Output of a DFT surrogate:

Crystal & Theory & Remark & n-type SBH [eV] \\
\hline
single-layer BiOCl on a Ti2CCl2 electrode & ML-r2SCAN+rVV10 with HSE06 band edges & this method failed a lab check & 0.0 \\
monolayer SnO on Mg(10-10) & ML-r2SCAN+rVV10 with HSE06 band edges & this method failed a lab check & 1.5 \\
single-layer WSi2N4 on a Zr(0001) electrode & ML-r2SCAN+rVV10 with HSE06 band edges & this method failed a lab check & 0.4 \\
single-layer Bi2Se3 on a Nb(110) electrode & ML-r2SCAN+rVV10 with HSE06 band edges & this method failed a lab check & -0.4 \\